Predictions of a model fitted to DFT (not simulated directly).

At the ML-DFT-r2SCAN level, crystalline Ti3HfC4 on amorphous HfO2 (remark: a learned potential made the glass; this method failed a lab check) shows a gate electrode EWF of 4.77 eV.
At the ML-r2SCAN+rVV10 level, Rb$_2$AgSb in Cmcm, #63 (remark: without LO-TO splitting) shows a highest phonon wavenumber at q = 0 (without LO–TO splitting) of 183 1/cm.
At the ML-DFT-r2SCAN level, Y$_2$PtAu$_6$P$_4$ in R$\bar{3}$m, #166 shows a G-modulus of 25.1 GPa.
At the ML-DFT-r2SCAN level, Y$_6$B$_2$WO$_{15}$ in Cmce, #64 shows an isotope-pure κ$_{ph}$ at T = 300 K, averaged over directions (BTE, r2SCAN) of 2.86 W/mK.
At the ML-r2SCAN+rVV10 with HSE06 band edges level, I4/mcm Ni2B(110) on Pnma SrHfO3(010) (remark: this method failed a lab check) shows an n-type SBH of 2.58 eV.
At the ML-DFT-r2SCAN level, Rh$_2$NbGa in Fm$\bar{3}$m, #225 shows a plasma frequency of 3.78 eV.
At the ML-DFT-r2SCAN level, Hf$_3$Ti$_2$N$_{10}$O$_{35}$ in P2$_1$, #4 shows an ε$_{elec}$ from r2SCAN of 2.86.
According to ML-r2SCAN+rVV10, scandium tribromide in R$\bar{3}$, #148 has a G-modulus of 10.2 GPa.